Estimates for ideal, clean interfaces

Crystal; Method; Remark; Result
HfSi(110) (Pnma) deposited on PaN(111) (Fm3̄m); ML-predicted r2SCAN+rVV10; -; ideal work of separation (W_sep) 2.73 J m⁻²
YPd₃(100) (Pm3̄m) deposited on Co₃O₄(100) (Fd3̄m); ML-predicted r2SCAN+rVV10; this method failed a lab check: work of separation; ideal work of separation (W_sep) 4.44 J m⁻²
CuGaSe₂(101) (I4̄2d) deposited on Sr₂TiO₄(110) (I4/mmm); ML-predicted r2SCAN+rVV10; -; ideal work of separation (W_sep) 1.12 J m⁻²
Sn(100) deposited on TaN-terminated ε-Fe2N-type Ta₂N(101̄1); ML-predicted r2SCAN+rVV10; this method has passed no lab check, and failed one on pairs that react; separation work 1.89 J m⁻²
FeNi₃(100) (Pm3̄m) deposited on CsH(110) (Fm3̄m); ML-predicted r2SCAN+rVV10; this method failed a lab check: work of separation; ideal work of separation (W_sep) 1.13 J m⁻²
FePd(001) (P4/mmm) deposited on ScPt₃(100) (Pm3̄m); ML-predicted r2SCAN+rVV10; -; ideal work of separation (W_sep) 4.88 J m⁻²
KH(100) (Fm3̄m) deposited on LiF(100) (Fm3̄m); ML-predicted r2SCAN+rVV10; -; ideal work of separation (W_sep) 0.22 J m⁻²
PtSi(100) (Pnma) deposited on SrGd₂O₄(100) (Pnma); ML-predicted r2SCAN+rVV10; this method failed a lab check: work of separation; ideal work of separation (W_sep) 1.8 J m⁻²
Rh(001) deposited on rock salt-type NbC(110); ML-predicted r2SCAN+rVV10; this method has passed no lab check, and failed one on pairs that react; separation work 5.14 J m⁻²
Sn(100) (I4₁/amd) deposited on CuAl(101̄) (C2/m); ML-predicted r2SCAN+rVV10; -; ideal work of separation (W_sep) 1.57 J m⁻²
V₃Ge(111) (Pm3̄n) deposited on Co(0001) (P6₃/mmc); ML-predicted r2SCAN+rVV10; -; ideal work of separation (W_sep) 4.33 J m⁻²
InP(111)A (F4̄3m) deposited on Na₂S(111) (Fm3̄m); ML-predicted r2SCAN+rVV10; -; ideal work of separation (W_sep) 0.47 J m⁻²
Al₃Sc(111) deposited on Ta-terminated ε-Fe2N-type Ta₂N(101̄1); ML-predicted r2SCAN+rVV10; this method has passed no lab check, and failed one on pairs that react; separation work 3.5 J m⁻²
LaRu₂(100) (Fd3̄m) deposited on NaMgF₃(010) (Pnma); ML-predicted r2SCAN+rVV10; this method failed a lab check: work of separation; ideal work of separation (W_sep) 0.88 J m⁻²
Fm-3m Cu(100) on Ama2 Sr2SnS4(010); ML-predicted r2SCAN+rVV10; this method failed a lab check: work of separation; ideal work of separation (W_sep) 0.91 J m⁻²
Tl(0001) deposited on CrB-type YSi(111); ML-predicted r2SCAN+rVV10; this method has passed no lab check, and failed one on pairs that react; separation work 1.12 J m⁻²
Fm-3m Cs2TeBr6(111) on P-3m1 CaZn2P2(0001); ML-predicted r2SCAN+rVV10; -; ideal work of separation (W_sep) 0.37 J m⁻²
Pm-3m TiRu(100) on Pm-3m CoAl(110); ML-predicted r2SCAN+rVV10; -; ideal work of separation (W_sep) 4.14 J m⁻²
P3121 Se(10-10) on P63/mmc MnTe(10-12); ML-predicted r2SCAN+rVV10; -; ideal work of separation (W_sep) 0.61 J m⁻²
Sb₂Te₂Se(0001) (R3̄m) deposited on Sm₂O₂Te(102) (I4/mmm); ML-predicted r2SCAN+rVV10; -; ideal work of separation (W_sep) 0.42 J m⁻²
HgPo(100) (Fm3̄m) deposited on CuInTe₂(001) (I4̄2d); ML-predicted r2SCAN+rVV10; this method failed a lab check: work of separation; ideal work of separation (W_sep) 0.83 J m⁻²
Co(100) (Fm3̄m) deposited on Al₂Ge₂O₇(110) (C2/c); ML-predicted r2SCAN+rVV10; this method failed a lab check: work of separation; ideal work of separation (W_sep) 1.2 J m⁻²
V₂C(110) (Pbcn) deposited on MoO₂(100) (P4₂/mnm); ML-predicted r2SCAN+rVV10; -; ideal work of separation (W_sep) 3.96 J m⁻²
Ag(111) deposited on rock salt-type ZrC(110); ML-predicted r2SCAN+rVV10; this method has passed no lab check, and failed one on pairs that react; separation work 2.59 J m⁻²
Fd-3m YRh2(100) on P-3m1 Sb2Te(0001); ML-predicted r2SCAN+rVV10; -; ideal work of separation (W_sep) 2.52 J m⁻²
In(101) (I4/mmm) deposited on LaPd₃(110) (Pm3̄m); ML-predicted r2SCAN+rVV10; -; ideal work of separation (W_sep) 2.77 J m⁻²
Pm(0001) (P6₃/mmc) deposited on Sc₂O₂S(0001) (P6₃/mmc); ML-predicted r2SCAN+rVV10; this method failed a lab check: work of separation; ideal work of separation (W_sep) 1.97 J m⁻²
R-3m KLaS2(0001) on P-421m BaSe3(001); ML-predicted r2SCAN+rVV10; -; ideal work of separation (W_sep) 0.28 J m⁻²
PdCoO₂(0001) (R3̄m) deposited on Au(111) (Fm3̄m); ML-predicted r2SCAN+rVV10; -; ideal work of separation (W_sep) 3.63 J m⁻²
ZrSi₂(010) (Cmcm) deposited on Ti₂N(110) (P4₂/mnm); ML-predicted r2SCAN+rVV10; -; ideal work of separation (W_sep) 4.23 J m⁻²
Y₂C(0001) (R3̄m) deposited on TiTe₂(0001) (P3̄m1); ML-predicted r2SCAN+rVV10; -; ideal work of separation (W_sep) 2.55 J m⁻²
Ag(111) on NiSi2(110) (fluorite structure); ML-predicted r2SCAN+rVV10; this method has passed no lab check, and failed one on pairs that react; separation work 2.07 J m⁻²